Machine-learning estimates, not calculations

Calculations on Ta migration by the interstitial mechanism in SiC in P63mc (4H, charge +5) with ML-DFT (r2SCAN) yield a migration barrier of 2.3 eV.